Rough figures, taken from calculations and perturbed at random

When B on Si's site next to La on Hf's site in HfSiO4 (I41/amd) is calculated with approximate HSE06 (remark: the host may rearrange around B_Si–La_Hf(+1)), the transition level above valence band (+1/0) is 0.44 eV.

We ran approximate HSE06 on the Ta–Y complex (Ta_Hf–Y_Hf) in HfO2 (hafnium oxide) (#29) (remark: some electrons of Ta_Hf–Y_Hf(-4) may be the host's own; some electrons of Ta_Hf–Y_Hf(-5) may be the host's own; Ta_Hf–Y_Hf(-5) may not be converged) and found that its transition level above valence band (-4/-5) is 5.57 eV.